* film of W3Bi on amorphous HfO2, with 7 interfacial O atoms per nm²: ML-DFT-r2SCAN (remark: a learned potential made the glass) unrelaxed interfacial separation energy per unit area 1.93 J m-2
* film of Cr3Nb on amorphous HfSiO4: ML-DFT-r2SCAN (remark: a learned potential made the glass) unrelaxed interfacial separation energy per unit area 1.91 J m-2
* film of largely disordered Zn on amorphous Al2O3: ML-DFT-r2SCAN (remark: a learned potential made the glass) unrelaxed interfacial separation energy per unit area 0.77 J m-2
* Nb3Pt on amorphous Al2O3: ML-DFT-r2SCAN (remark: a learned potential made the glass) unrelaxed interfacial separation energy per unit area 2.56 J m-2
* film of largely disordered AlHf on amorphous ZrO2: ML-DFT-r2SCAN (remark: a learned potential made the glass) unrelaxed interfacial separation energy per unit area 3.65 J m-2
* largely disordered Sc3Ir on amorphous HfO2: ML-DFT-r2SCAN (remark: a learned potential made the glass) unrelaxed interfacial separation energy per unit area 4.24 J m-2
* Ba3Ru on amorphous HfO2: ML-DFT-r2SCAN (remark: a learned potential made the glass) unrelaxed interfacial separation energy per unit area 2.33 J m-2
* crystalline Zr3TaC4 on amorphous ZrO2: ML-DFT-r2SCAN (remark: a learned potential made the glass) unrelaxed interfacial separation energy per unit area 1.98 J m-2
* Sb3Co on amorphous Al2O3: ML-DFT-r2SCAN (remark: a learned potential made the glass) unrelaxed interfacial separation energy per unit area 0.18 J m-2
* film of Al3Rh on amorphous HfO2: ML-DFT-r2SCAN (remark: a learned potential made the glass) unrelaxed interfacial separation energy per unit area 2.03 J m-2
* film of MoIr on amorphous Al2O3: ML-DFT-r2SCAN (remark: a learned potential made the glass) unrelaxed interfacial separation energy per unit area 2.24 J m-2
* film of Zr3Pd on amorphous HfSiO4: ML-DFT-r2SCAN (remark: a learned potential made the glass) unrelaxed interfacial separation energy per unit area 2.60 J m-2